Surrogate-model predictions

P6₃/mmc Dy (101̄0)/Pm3̄m HoHg (100) interface | ML-estimated r2SCAN+rVV10 | W_sep: 2.41 J m⁻²
Sb (0001) deposited on BaSO₄ (100) (baryte structure) | ML-estimated r2SCAN+rVV10 (remark: this method failed a lab check: a work of adhesion's change between two substrates) | W_sep: 0.28 J m⁻²
I4/mmm Pt2Si(112) on P63/mmc Be(0001) | ML-estimated r2SCAN+rVV10 | W_sep: 3.23 J m⁻²
P4/mmm CoPt (001)/Pnnm Zr₂Se (100) interface | ML-estimated r2SCAN+rVV10 | W_sep: 3.73 J m⁻²